Surrogate-model predictions for known or invented materials (not first-principles results):

With an ML model of a dielectric-dependent hybrid + SOC, we obtain for CaHfO₃/SrHfₓSn₁₋ₓO₃ (x = 0.25), coherently strained to (001)-oriented Ba₀.₅Sr₀.₅HfO₃ (remark: this method failed a lab check) an Ev(first layer) - Ev(second layer) of 0.21 eV. With an ML model of a dielectric-dependent hybrid + SOC, we obtain for PbTiO₃/Ca₀.₅Ba₀.₅Sn₀.₅Ti₀.₅O₃, coherently strained to (001)-oriented KTaO₃ (remark: this method failed a lab check) an Ev(first layer) - Ev(second layer) of 1.47 eV. With an ML model of a dielectric-dependent hybrid + SOC, we obtain for KₓNa₁₋ₓSbO₃ (x = 0.5)/YLuO₃, coherently strained to (001)-oriented SrTiO₃ (remark: this method failed a lab check) an Ev(first layer) - Ev(second layer) of -1.18 eV. Calculations on BiScₓIn₁₋ₓO₃ (x = 0.5)/BiScO₃, coherently strained to (001)-oriented BaTiO₃ with an ML model of a dielectric-dependent hybrid + SOC (remark: this method failed a lab check) yield an Ev(first layer) - Ev(second layer) of 0.01 eV. Calculations on LaLuO₃/KNbO₃, coherently strained to (001)-oriented CaTiO₃ with an ML model of a dielectric-dependent hybrid + SOC (remark: this method failed a lab check) yield an Ev(first layer) - Ev(second layer) of 0.68 eV. With an ML model of a dielectric-dependent hybrid + SOC, we obtain for PbSnₓTi₁₋ₓO₃ (x = 0.5)/SrZrₓHf₁₋ₓO₃ (x = 0.5), coherently strained to (001)-oriented KTaO₃ (remark: this method failed a lab check) an Ev(first layer) - Ev(second layer) of 1.22 eV. With an ML model of a dielectric-dependent hybrid + SOC, we obtain for β-Al0.75Ga1.25O3/β-Al1.25Ga0.75O3 on β-Ga2O3(001) (remark: this method failed a lab check) an Ev(first layer) - Ev(second layer) of 0.14 eV. Calculations on LaGaO₃/La₀.₅Bi₀.₅In₀.₅Y₀.₅O₃, coherently strained to (001)-oriented SrTiO₃ with an ML model of a dielectric-dependent hybrid + SOC (remark: this method failed a lab check) yield an Ev(first layer) - Ev(second layer) of -0.96 eV. With an ML model of a dielectric-dependent hybrid + SOC, we obtain for SrZrₓHf₁₋ₓO₃ (x = 0.75)/PbZrₓGe₁₋ₓO₃ (x = 0.25), coherently strained to (001)-oriented SrTiO₃ (remark: this method failed a lab check) an Ev(first layer) - Ev(second layer) of -1.18 eV. Calculations on PbZrₓHf₁₋ₓO₃ (x = 0.5)/BaₓSr₁₋ₓHfO₃ (x = 0.5), coherently strained to (001)-oriented PrScO₃ with an ML model of a dielectric-dependent hybrid + SOC (remark: this method failed a lab check) yield an Ev(first layer) - Ev(second layer) of 1.24 eV. Calculations on La₀.₅Bi₀.₅Lu₀.₅Y₀.₅O₃/BaZrO₃, coherently strained to (001)-oriented CaSnO₃ with an ML model of a dielectric-dependent hybrid + SOC (remark: this method failed a lab check) yield an Ev(first layer) - Ev(second layer) of 1.43 eV. With an ML model of a dielectric-dependent hybrid + SOC, we obtain for β-Ga₂O₃/β-(AlₓGa₁₋ₓ)₂O₃ (x = 0.125), coherently strained to (001)-oriented β-Al₀.₅Ga₁.₅O₃ (remark: this method failed a lab check) an Ev(first layer) - Ev(second layer) of 0.00 eV. Calculations on CaHfO₃/PbSnO₃, coherently strained to (001)-oriented La₀.₅Bi₀.₅Ga₀.₇₅In₀.₂₅O₃ with an ML model of a dielectric-dependent hybrid + SOC (remark: this method failed a lab check) yield an Ev(first layer) - Ev(second layer) of -0.87 eV. With an ML model of a dielectric-dependent hybrid + SOC, we obtain for CaZrₓSn₁₋ₓO₃ (x = 0.5)/KTaO₃, coherently strained to (001)-oriented SrTiO₃ (remark: this method failed a lab check) an Ev(first layer) - Ev(second layer) of -0.37 eV. Calculations on PbSnO₃/YInO₃, coherently strained to (001)-oriented K₀.₅Na₀.₅NbO₃ with an ML model of a dielectric-dependent hybrid + SOC (remark: this method failed a lab check) yield an Ev(first layer) - Ev(second layer) of 0.38 eV. With an ML model of a dielectric-dependent hybrid + SOC, we obtain for Ba₀.₅Sr₀.₅Zr₀.₇₅Hf₀.₂₅O₃/Ba₀.₅Ca₀.₅Zr₀.₇₅Ge₀.₂₅O₃, coherently strained to (001)-oriented LaScO₃ (remark: this method failed a lab check) an Ev(first layer) - Ev(second layer) of -0.06 eV.